Surrogate-model predictions for materials that may not exist (not calculations)

When a NbC contact on Si(100) is calculated with ML-DFT-r2SCAN, the interfacial energy is 1.05 J m⁻².
When a-Si0.61Y0.28Al0.11O1.1N0.47 is calculated with an ML model of a learned potential, the density ρ is 3.47 g/cc.
When the Hf0.6P0.4O1.6N0.4/GaN interface is calculated with ML-r²SCAN with hybrid band edges (remark: a learned potential made the glass; this method failed a lab check), the conduction band discontinuity (Hf0.6P0.4O1.6N0.4 minus GaN) is 2.50 eV.
We ran ML-RPBE on the (121) surface of Mg3Cu4Bi3Pd2 [I-4] and found that its energy of adsorption of CH3 (GGA-RPBE) is 0.93 eV.
We ran ML-DFT-r2SCAN on Hf3Mo on ZrO2 (remark: a learned potential made the glass; this method failed a lab check) and found that its Φm,eff is 3.70 eV.
When Fe2PoGe4O12 [P4/nbm] is calculated with ML-DFT-HSE06, the predicted bandgap energy is 2.41 eV.
We ran ML-DFT-r2SCAN on orthorhombic RaCu3O4 [Cmmm] and found that its average linear thermal expansivity at T = 300 K is 11.6 10⁻⁶/K.
When a TaNi2 contact on BeTe(001) is calculated with ML-r²SCAN with HSE06 band edges (remark: this method failed a lab check), the Schottky barrier Φn is 2.09 eV.
When monoclinic Zn3Se2S [P2_1] is calculated with ML-r²SCANh, the ε(0) is 8.9.
When orthorhombic Na14HfAs5P [Cmcm] is calculated with ML-DFT-r2SCAN, the electronic part of the relative permittivity (εel) is 6.35.
When V2Pd9Bi [P4/mmm] is calculated with ML-DFT-r2SCAN, the plasma energy is 2.56 eV.
When orthorhombic Cr5N6 [Cmmm] is calculated with ML-DFT-PBEsol, the predicted bandgap energy is 0.00 eV.
We ran ML-RPBE on the (100) surface of Rb3Zr4Tl4 [I-43m] and found that its surface energy is 0.34 J m⁻².
We ran ML-r²SCAN+rVV10 on the (100) surface of Y2HgSe4 [Fd-3m] and found that its ionization potential is 5.61 eV.
We ran ML-RPBE on the (0001) surface of SrC3 [R-3m] and found that its energy of adsorption of CO (GGA-RPBE) is -0.41 eV.
We ran ML-r²SCAN+rVV10 with HSE06 band edges on P63/mmc MnAs(10-10) on P42/nmc ZrO2(101) (remark: this method failed a lab check) and found that its Schottky barrier Φn is 1.77 eV.
We ran ML-r²SCAN+rVV10 on the rock salt-structured VN(001)/Al3Sc(111) interface (remark: this method failed a lab check) and found that its work of separation (WoS) is 1.66 J m⁻².
When monoclinic Y2Ga2TeSeO12 [C2] is calculated with ML-DFT-HSE06, the predicted bandgap energy is 4.35 eV.
We ran ML-r²SCAN+rVV10 on single-layer PtS2 supported on Hf(0001) and found that its work of adhesion W_adh for rigid separation is 4.92 J m⁻².
We ran ML-r²SCAN with HSE06 band edges on a Nb2Se3 contact on β-Ga2O3(100) (remark: this method failed a lab check) and found that its Schottky barrier Φn is 0.78 eV.
When triclinic Ta2NbAg9O12 [P-1] is calculated with ML-DFT-r2SCAN, the ΔHf is -1.43 eV/atom.
When aluminum dissolved at low concentration in cubic tantalum metal [Im-3m] is calculated with ML-DFT-r2SCAN, the E_sol relative to the pure solute element is -0.41 eV.
When the (101) surface of Sc4RuPd [P4/mmm] is calculated with ML-DFT-r2SCAN, the sulfur adsorption energy calculated with the r²SCAN functional is -3.87 eV.
We ran ML-DFT-r2SCAN on the (015) surface of MnPd5Cu6 [Immm] and found that its workfunction is 4.64 eV.